Machine-learning estimates for real and hypothetical materials.

Compound	Space group	Theory	Maximum energy harvesting figure of merit [GPa]
RbNa(NH2)2	P6222	ML-r2SCAN meta-GGA	0.14